Machine-learning estimates for known or invented materials (not simulated directly).

With ML-HSE06 + SOC, we obtain for the interface of GaSb with AlAs₀.₆₈₇₅Sb₀.₃₁₂₅ on a (001) InP substrate (remark: this method failed a lab check) an electron barrier from the first layer into the second of -0.17 eV.
Calculations on the interface of InAs₀.₉₃₇₅Sb₀.₀₆₂₅ with Al₀.₃₇₅Ga₀.₆₂₅As₀.₁₈₇₅Sb₀.₈₁₂₅ on a (001) InAs₀.₇₅P₀.₂₅ substrate with ML-HSE06 + SOC (remark: this method failed a lab check) yield an electron barrier from the first layer into the second of 1.11 eV.
With ML-HSE06 + SOC, we obtain for AlAs0.6875Sb0.3125/InAs0.25P0.75 on ZnSe0.25Te0.75(001) (remark: this method failed a lab check) an electron barrier from the first layer into the second of -0.62 eV.
Calculations on the interface of In₀.₆₂₅Ga₀.₃₇₅As with InAs on a (001) InP substrate with ML-HSE06 + SOC (remark: this method failed a lab check) yield an electron barrier from the first layer into the second of -0.10 eV.
With ML-HSE06 + SOC, we obtain for the interface of GaAs₀.₈₁₂₅Sb₀.₁₈₇₅ with In₀.₁₂₅Ga₀.₈₇₅As on a (001) InP substrate (remark: this method failed a lab check) an electron barrier from the first layer into the second of -0.10 eV.
Calculations on the interface of GaAs₀.₅₆₂₅Sb₀.₄₃₇₅ with Al₀.₇₅Ga₀.₂₅As on a (001) GaSb substrate with ML-HSE06 + SOC (remark: this method failed a lab check) yield an electron barrier from the first layer into the second of 0.37 eV.
Calculations on the interface of In₀.₂₅Al₀.₄₃₇₅Ga₀.₃₁₂₅Sb with GaSb on a (001) InP substrate with ML-HSE06 + SOC (remark: this method failed a lab check) yield an electron barrier from the first layer into the second of 0.01 eV.
With ML-HSE06 + SOC, we obtain for the interface of Si₀.₇₁₈₇₅Ge₀.₂₅Sn₀.₀₃₁₂₅ with Zn₀.₇₅Mg₀.₂₅S₀.₅Se₀.₅ on a (001) InP substrate (remark: this method failed a lab check) an electron barrier from the first layer into the second of 0.56 eV.
With ML-HSE06 + SOC, we obtain for the interface of Al₀.₅Ga₀.₅Sb with Hg₀.₀₆₂₅Zn₀.₉₃₇₅Te on a (110) InAs substrate (remark: this method failed a lab check) an electron barrier from the first layer into the second of 0.12 eV.
With ML-HSE06 + SOC, we obtain for In0.5Ga0.5P/Al0.8125Ga0.1875As on GaAs(001) (remark: this method failed a lab check) an electron barrier from the first layer into the second of 0.05 eV.
Calculations on the interface of CdS₀.₇₅Te₀.₂₅ with In₀.₆₈₇₅Ga₀.₃₁₂₅P on a (001) InP substrate with ML-HSE06 + SOC (remark: this method failed a lab check) yield an electron barrier from the first layer into the second of 0.27 eV.
With ML-HSE06 + SOC, we obtain for the interface of AlSb with Cd₀.₃₇₅Mg₀.₆₂₅Se₀.₈₁₂₅Te₀.₁₈₇₅ on a (110) GaSb substrate (remark: this method failed a lab check) an electron barrier from the first layer into the second of -0.74 eV.
Calculations on the interface of ZnS₀.₄₃₇₅Te₀.₅₆₂₅ with In₀.₂₅Al₀.₇₅Sb on a (001) GaAs substrate with ML-HSE06 + SOC (remark: this method failed a lab check) yield an electron barrier from the first layer into the second of -0.41 eV.
With ML-HSE06 + SOC, we obtain for the interface of Si₀.₀₉₃₇₅Ge₀.₉₀₆₂₅ with Si₀.₄₀₆₂₅Ge₀.₅₉₃₇₅ on a (001) GaAs substrate (remark: this method failed a lab check) an electron barrier from the first layer into the second of -0.20 eV.
Calculations on Al0.625Ga0.375N/AlAs on AlN(10−10) with ML-HSE06 + SOC (remark: this method failed a lab check) yield an electron barrier from the first layer into the second of -0.54 eV.
Calculations on In0.625Al0.375As0.4375Sb0.5625/In0.25Ga0.75As0.0625Sb0.9375 on InAs(001) with ML-HSE06 + SOC (remark: this method failed a lab check) yield an electron barrier from the first layer into the second of -0.02 eV.